Predictions of a model fitted to DFT for real and hypothetical materials (not simulated directly):

ML-BEEF-vdW, on RPBE's structures run on Ti3SnB (221) (Pm-3m, no. 221) finished: energy of adsorption Ead of nitrogen at the BEEF-vdW level = -2.8 eV
ML-RPBE run on Y4PNS2 (P2/m), (111) surface finished: E_ads(H) from RPBE = -0.1 eV
an ML model of the study of adsorption in HSE06+D4 (starting from r²SCAN's structures) run on LaY2Co9 (R-3m), (10-11) surface finished: energy of adsorption of sulfur from D4-corrected HSE06 = -3.3 eV
an ML model of the study of adsorption in HSE06+D4 (starting from r²SCAN+rVV10's structures) run on YAl2 (I4/mcm), (110) surface finished: energy of adsorption of hydrogen from D4-corrected HSE06 = -0.7 eV
an ML model of the study of adsorption in HSE06+D4 (starting from r²SCAN's structures) run on ScHf3N4 (110) (C2/m, no. 12) finished: energy of adsorption of oxygen from D4-corrected HSE06 = -1.6 eV
ML-RPBE run on TiMoGe (210) (Pnma, no. 62) finished: E_ads(N) from RPBE = -1.5 eV
an ML model of the study of adsorption in HSE06 (starting from r²SCAN+rVV10's structures) run on Ag2CdSiSeS3 (010) (Cm, no. 8) finished: DFT-HSE06 adsorption energy of atomic sulfur = 0.5 eV
an ML model of the study of adsorption in HSE06 (starting from r²SCAN's structures) run on Sc2Ta3Ge4 (P21/c), (10-1) surface finished: DFT-HSE06 adsorption energy of atomic oxygen = -2.4 eV
an ML model of the study of adsorption in HSE06 (starting from r²SCAN's structures) run on manganese arsenide (101) (P4/mmm, no. 123) finished: DFT-HSE06 adsorption energy of atomic nitrogen = 1.0 eV
ML-RPBE run on LaHf2Sn (130) (Cmcm, no. 63) finished: E_ads(H) from RPBE = -1.0 eV
ML-RPBE run on Sr2Ti2Cu2C3 (P-3m1), (0001) surface finished: RPBE adsorption energy of CO = -0.8 eV
ML-RPBE run on SmTiNi (P4/nmm), (112) surface finished: E_ads(N) from RPBE = -2.3 eV
ML-RPBE run on Co2FeSe4 (60-1) (C2/m, no. 12) finished: E_ads(H) from RPBE = 0.3 eV
ML-RPBE run on La4SiP3 (P21/m), (001) surface finished: E_ads(H) from RPBE = -0.2 eV
ML-RPBE run on HfW2Y4 (101) (I4/mmm, no. 139) finished: RPBE adsorption energy of CO = -2.9 eV
ML-RPBE run on Rh2FeSi (331) (Fm-3m, no. 225) finished: E_ads(O) from RPBE = 0.1 eV
ML-BEEF-vdW, on RPBE's structures run on FeOs2B2 (P4/mbm), (112) surface finished: BEEF-vdW-computed energy of adsorption for CO = -1.9 eV
ML-DFT (r2SCAN) run on MnPd3Pt4 (10-13) (P6mm, no. 183) finished: r2SCAN-calculated adsorption energy E_ads for CO = -2.1 eV
an ML model of the study of adsorption in HSE06 (starting from r²SCAN's structures) run on Mg2AlGe2P5 (P21), (100) surface finished: H2O adsorption energy (HSE06) = -1.0 eV
ML-BEEF-vdW, on RPBE's structures run on MgRh2Pb (Fm-3m), (110) surface finished: energy of adsorption Ead of hydrogen at the BEEF-vdW level = -0.6 eV
an ML model of the study of adsorption in HSE06 (starting from r²SCAN's structures) run on LaBiO2Te (110) (I4mm, no. 107) finished: NH3 adsorption energy (HSE06) = -0.8 eV
an ML model of the study of adsorption in HSE06+D4 (starting from r²SCAN's structures) run on BaFe2(PO4)2 (1-13) (P1, no. 1) finished: energy of adsorption of hydrogen from D4-corrected HSE06 = 0.2 eV
ML-DFT (r2SCAN) run on Mg2Zn3CuNi6O20 (Pmma), (001) surface finished: r²SCAN adsorption energy of F = 1.1 eV
ML-DFT (r2SCAN) run on Sc2Ge5 (P-4m2), (113) surface finished: r²SCAN adsorption energy of H = -0.2 eV
ML-RPBE run on YPt9In4 (10-11) (P6_3/mmc, no. 194) finished: RPBE adsorption energy of OOH = 3.0 eV
ML-RPBE run on FeNiP6 (Pn-3), (310) surface finished: E_ads(H) from RPBE = -0.4 eV
ML-RPBE run on Mg2Fe5SnSb2Pt4 (31-2) (C2/m, no. 12) finished: E_ads(O) from RPBE = -0.3 eV
ML-DFT (r2SCAN) run on CsNi4Sb2 (Cmmm), (010) surface finished: r2SCAN-calculated adsorption energy E_ads for CO = -0.5 eV
ML-RPBE run on La2Al6V3Zn2Fe9 (001) (Amm2, no. 38) finished: E_ads(C) from RPBE = 1.8 eV
ML-BEEF-vdW, on RPBE's structures run on Zr2Se (P63/mmc), (0001) surface finished: energy of adsorption Ead of hydrogen at the BEEF-vdW level = -1.0 eV
ML-RPBE run on Li3Sc2Sn4Ir3 (116) (I4/mmm, no. 139) finished: RPBE adsorption energy of CH3 = 0.5 eV
an ML model of the study of adsorption in HSE06 (starting from r²SCAN's structures) run on Sc2Si2S7 (010) (P-1, no. 2) finished: DFT-HSE06 adsorption energy of atomic hydrogen = 0.8 eV